# ML estimates for possibly hypothetical materials (not calculations)

Pd<sub>2</sub>Ba<sub>6</sub>N<sub>3</sub>Cl<sub>3</sub>F<sub>4</sub> [P2<sub>1</sub>/m], (100) facet, from the bulk band edges / ML-HSE06 / VBM depth below vacuum 3.85 eV
BiAuCaBa [F-43m], (210) facet, from the bulk band edges / ML-r2SCAN / VBM depth below vacuum 3.09 eV
RbCs<sub>2</sub>AsO<sub>4</sub> [Imm2], (010) facet, from the bulk band edges / ML-r2SCAN / VBM depth below vacuum 4.01 eV
lead monosulfide (PbS) [Pnma], (001) facet, from the bulk band edges / ML-r2SCAN+rVV10 / VBM depth below vacuum 4.79 eV